Approximate values from a learned model for real and hypothetical materials (not first-principles results)

ML-r2SCAN run on Au4CoSc5 (P4/mmm, tetragonal) finished: interband imaginary permittivity ε″ at 5 eV = 7.92
ML-r2SCAN run on AsIn2O5 (Amm2, orthorhombic) finished: Debye-averaged speed of sound = 3.13 km s⁻¹
ML-r2SCAN run on Au6MgPd (P4/mmm, tetragonal) finished: imaginary part of the dielectric function at 633 nm = 9.8
ML-r²SCAN+rVV10 run on MoSn3As6 (Cmmm) finished: Young's modulus = 91 GPa
ML-r²SCAN+rVV10 and r²SCAN run on S4TcW (Pbca, orthorhombic) finished: total IR intensity = 159 km/mol
ML-r2SCAN run on Al4C2Si (P3m1, trigonal) finished: visible light transmission (VLT) through a 10 nm film = 36.5 %
ML-r²SCAN+rVV10 with HSE06 band edges run on cubic gold(111)/cubic cobalt aluminate (100) (remark: this method failed a lab check) finished: Schottky barrier Φp = 2.30 eV
ML-r2SCAN run on Ge2IrLaO (Cmmm, orthorhombic) finished: formation energy E_f calculated with spin–orbit coupling (SOC) = -1.48 eV per atom
ML-r2SCAN run on AuIr2TiZr7 (Cmme, orthorhombic) finished: interband imaginary permittivity ε″ at 1.25 eV = 39.3
ML-r2SCAN run on SbSc4Se3Si2Zr (I4_1/amd, tetragonal) finished: energy width ΔE of the hyperbolic window = 0.060 eV
ML-r2SCAN run on CoNi2InSi (P4/mmm) finished: bare conduction-electron plasma energy Ep = 3.97 eV
ML-r2SCAN run on Mg3Ni4Si8TiY10 (P4/mmm, tetragonal) finished: interband imaginary permittivity ε″ at 0.5 eV = 33.8